# Approximate values from a learned model for materials that may not exist

triclinic Si5B24 in P1 by ML-r2SCAN → εs 10.9
SrU3Ru4N12 in Im-3, neutral N vacancy, N-rich by ML-r2SCAN → formation energy 0.49 eV
YMgCdSiTe4 in I-4, Mg vacancy, in the growth that favours it most by ML-r2SCAN+rVV10 with HSE06 band edges (remark: further charges may be stable) → ΔHf (EF = E_VBM + Eg/2) 0.49 eV
monoclinic AgIn2GaO5 in Pm by ML-r2SCAN (remark: without LO-TO splitting) → ω_max(Γ) 684 cm⁻¹
CoRh2 in I4/mmm by ML-PBEsol → bulk resistivity at room temperature 6.5 micro-ohm cm
1L WSi2N4 supported on TaC(100) by ML-r2SCAN+rVV10 with HSE06 band edges (remark: this method failed a lab check) → barrier height ΦBn 0.39 eV
rhombohedral Pb3Si2O7 in R-3c by ML-HSE06 → predicted bandgap energy 3.96 eV
monoclinic Rb2Cd6GeN3F9 in P2_1 by ML-HSE06 → optical dielectric constant 3.03
tetragonal CuBaSF in P4/nmm, Sm-for-Cu substitution, in the growth that favours it most by ML-r2SCAN with HSE06 band edges (remark: further charges may be stable) → ΔHf (EF = E_VBM + Eg/2) 4.97 eV
monoclinic SrMg3GeN4 in Cm by ML-HSE06 → predicted bandgap energy 2.50 eV
trigonal La6NiTe4Pd in P-3m1 by ML-r2SCAN+rVV10 → ΔEf -1.39 eV/atom
interface of K0.5Na0.5TaO3 with Ba0.5Pb0.5TiO3 on a (001) Ba0.5Sr0.5Sn0.25Ge0.75O3 substrate by an ML model of a dielectric-dependent hybrid + spin-orbit coupling (remark: this method failed a lab check) → valence band lineup (K0.5Na0.5TaO3 measured from Ba0.5Pb0.5TiO3) -1.13 eV
monoclinic Cr4Al3Ge5 in C2 by ML-r2SCAN → plasma frequency ωp 1.81 eV
C2/m Nb2Se(001) on Pnnm CoSn2(101) by ML-r2SCAN+rVV10 with HSE06 band edges (remark: this method failed a lab check) → barrier height ΦBn 0.40 eV
orthorhombic Sc2FeSbO8 in Cmmm by ML-r2SCAN+U → average electron effective mass 3.3 m₀
non-crystalline Fe50B15P35 (at.%) by ML-r2SCAN (remark: a learned potential made the glass) → volumetric mass density 5.92 g/cm³